According to ML-r²SCAN+rVV10, a (0 0 1)-oriented monoclinic CaS4Sc2 surface (#10) has a surface energy γ of 0.81 J m-2. At the ML-r²SCAN with HSE06's shift level, glassy AlScOx (Al:Sc = 70:30) (remark: a learned potential made the glass; this method failed a lab check) shows a predicted Tauc band gap of 5.86 eV. At the ML-r²SCAN with hybrid band edges level, the Si/a-Al2Sr2O5 interface (remark: a learned potential made the glass; this method failed a lab check) shows a CBO (Al2Sr2O5 relative to Si) of 1.58 eV. According to ML-GW (G0W0@r²SCAN), rhombohedral NbO7Y3 (#160) has a predicted bandgap energy of 5.30 eV.